Estimated by a model fitted to DFT

wurtzite GaN, In atom occupying a Ga lattice site neighboring a Ga vacancy defect by ML-estimated DFT-HSE06 (remark: shallow levels aren't counted) → charge-state transition level (0/+) under the CBM 2.51 eV
wurtzite AlN [#186], Li atom occupying an Al lattice site neighboring interstitial N by ML-estimated DFT-HSE06 (remark: shallow levels aren't counted) → charge-state transition level (0/+) under the CBM 4.17 eV
h-BN [#194], Se atom occupying a N lattice site neighboring a B vacancy defect by surrogate DFT-HSE06 (remark: shallow levels aren't counted) → charge-state transition level (0/+) under the CBM 4.71 eV
c-Si, Be interstitial defect neighboring a Cl interstitial defect by ML-estimated DFT-HSE06 (remark: shallow levels aren't counted) → charge-state transition level (0/+) under the CBM 0.01 eV
monoclinic HfO2 [P21/c], Al on Hf's site next to interstitial Cu by estimated DFT-HSE06 (remark: shallow levels aren't counted) → charge-state transition level (0/+) under the CBM 2.82 eV
rutile TiO2 [P42/mnm], Mg on Ti's site next to Zr on Ti's site by ML-predicted DFT-HSE06 (remark: shallow levels aren't counted) → charge-state transition level (2-/0) under the CBM 2.92 eV
monoclinic ZrO2 [P21/c], Mn on Zr's site next to interstitial F by ML-DFT-HSE06 (remark: shallow levels aren't counted) → charge-state transition level (4-/3-) under the CBM 0 eV
sinoite (Si2N2O), Ga atom occupying an O lattice site neighboring an In atom occupying a Si lattice site by ML-DFT-HSE06 (remark: shallow levels aren't counted) → charge-state transition level (-/0) under the CBM 3.06 eV
zinc-blende SiGe [F-43m], Ga on Si's site next to N on Si's site, an ordered alloy by ML-predicted DFT-HSE06 (remark: shallow levels aren't counted) → charge-state transition level (-/0) under the CBM 0.39 eV
4H-SiC, Te atom occupying a C lattice site neighboring a Zn atom occupying a C lattice site by estimated DFT-HSE06 (remark: shallow levels aren't counted) → charge-state transition level (2-/0) under the CBM 0.12 eV
theta-Al2O3, Be atom occupying an Al lattice site neighboring a Co interstitial defect by ML-estimated DFT-HSE06 (remark: shallow levels aren't counted) → charge-state transition level (-/0) under the CBM 0.39 eV
tetragonal SrTiO3 [#140], Al atom occupying a Ti lattice site neighboring a Cl interstitial defect by ML-estimated DFT-HSE06 (remark: shallow levels aren't counted) → charge-state transition level (2-/-) under the CBM 0.66 eV
bixbyite In2O3, Si atom occupying an O lattice site neighboring a Be interstitial defect by ML-estimated DFT-HSE06 (remark: shallow levels aren't counted) → charge-state transition level (4+/6+) under the CBM 1.37 eV